Estimates, from a fitted model

Key facts about Gd2HfS5
• ML-estimated thermal conductivity λ: 2.39 W/(m K)
The ML-estimated thermal conductivity of YGeS3 is usually quoted as 0.66 W/(m K).
Moreover, Ta0.95Nb0.05CrS has an ML-estimated thermal conductivity of 3.0 W/(m K).
Summary
NiMo3
ML-estimated thermal conductivity: 0.17 W/(cm K)
entry: Ba1 Bi2 O4 | ML-estimated total thermal conductivity | 1.6 W m⁻¹ K⁻¹
Specification: ML-estimated thermal conductivity of Cs1 Na5 Te3, 1.07 W/(m K)
Meanwhile, the ML-estimated total thermal conductivity of CaInSb is 1.8 W/(m K).
Furthermore, As2 Ni8 O13 exhibits an ML-estimated thermal conductivity k of 6.1 W/mK.